# Surrogate-model predictions

CsRbNdCl<sub>5</sub> in Pnma, orthorhombic
functional: ML-r²SCAN+rVV10
remark: 4f levels left out
predicted energy band gap: 5.14 eV

ZrMn3Rh4 in Fmm2
functional: ML-DFT-r2SCAN
predicted energy band gap: 0.00 eV

(110) Sr<sub>3</sub>Ag surface in Cmcm, orthorhombic
functional: ML-DFT-r2SCAN
work function Φ: 2.61 eV

FrRaHgSb in Pbcn
functional: ML-DFT-r2SCAN
electronic contribution to the dielectric constant from r2SCAN: 10.2

amorphous SiO2/HfO2 with an oxide layer of 50% B and 50% Te
functional: ML-DFT-r2SCAN
remark: a learned potential made the glass; this method failed a lab check; the HfO2 is largely crystalline
Vth change: -0.737 V

C15H19CuNb3O2 in P-1
functional: ML-DFT-HSE06
predicted energy band gap: 2.26 eV

α-Pt<sub>2</sub>Si (100)/tetragonal SrO<sub>2</sub> (001)
functional: ML-r²SCAN+rVV10
remark: this method failed a lab check
interfacial work of separation: 1.47 J m⁻²

CeFe2O4F in I-4, No. 82
functional: ML-DFT-HSE06
high-frequency dielectric constant: 4.73

Mn<sub>5</sub>Al<sub>8</sub> in I-43m, cubic
functional: ML-DFT-r2SCAN
modulus of rigidity (G): 65 GPa

ML MoSi<sub>2</sub>N<sub>4</sub> contacted by TiTe<sub>2</sub>
functional: ML-r²SCAN+rVV10 with HSE06 band edges
remark: this method failed a lab check
electron barrier height: 1.36 eV

(01-12) Ba<sub>2</sub>Pd<sub>6</sub>BAs surface in R-3m, rhombohedral
functional: ML-DFT-r2SCAN
work function Φ: 3.22 eV

interface of β-Ga<sub>1.5</sub>In<sub>0.5</sub>O<sub>3</sub> with β-Ga<sub>1.75</sub>In<sub>0.25</sub>O<sub>3</sub> (substrate: β-Al<sub>0.75</sub>Ga<sub>1.25</sub>O<sub>3</sub>(−201))
functional: an ML model of a dielectric-dependent hybrid + spin-orbit coupling
remark: this method failed a lab check
ΔE<sub>c</sub> (second layer relative to the first layer): 0.15 eV

a-S-Sb-As (24 at.% Sb and 8 at.% As, balance S)
functional: ML-r²SCAN+D3
remark: a learned potential made the glass
formation energy E<sub>f</sub>: -0.10 eV/atom

amorphous Si93Co7 oxynitride with 49% N
functional: ML-r²SCAN+rVV10
remark: a learned potential made the glass
density: 2.85 g/cc

Ti9Mo3Al4 in Pm-3m
functional: ML-DFT-r2SCAN
plasma energy ħω_p: 2.16 eV

Mg<sub>3</sub>As<sub>4</sub>O<sub>6</sub>F<sub>6</sub> in I-43m, cubic, paired As-on-Mg and Mg-on-As antisites, charge: 0
functional: ML-DFT-r2SCAN
total energy change on exchanging the positions of two nearby atoms: 3.20 eV

BaGeO(TeO<sub>3</sub>)<sub>2</sub> in Pccm, orthorhombic
functional: ML-r²SCAN and r²SCAN+rVV10
static dielectric constant ε<sub>0</sub>: 12.9

Rh (111) coating on PbO (001)
functional: ML-r²SCAN+rVV10
remark: this method failed a lab check
interfacial work of separation: 1.21 J m⁻²

a-Se-Sb-Te-P (34 at.% Sb, 23 at.% Te and 4 at.% P, balance Se)
functional: ML-r²SCAN+rVV10
remark: a learned potential made the glass
density: 5.31 g/cc

Hf<sub>5</sub>Ge<sub>3</sub>/AlN (10-10) stack
functional: ML-DFT-r2SCAN
interfacial energy: 2.00 J m⁻²

(10-10) YGe<sub>3</sub> surface in P6<sub>3</sub>/mmc, hexagonal
functional: ML-DFT-r2SCAN
work function Φ: 3.54 eV

ML WSSe (S side down) contacted by AuIn<sub>2</sub> (111)
functional: ML-r²SCAN+rVV10 with HSE06 band edges
remark: this method failed a lab check
electron barrier height: 0.42 eV

Fe<sub>3</sub>VN<sub>4</sub> in P-43m, cubic, neutral nitrogen-site vacancy, N-rich
functional: ML-DFT-r2SCAN
defect formation energy: 1.84 eV

Na<sub>4</sub>Li<sub>2</sub>LaGdI<sub>12</sub> in C2, monoclinic
functional: ML-r²SCAN+rVV10
effective mass (holes): 2.00 m_e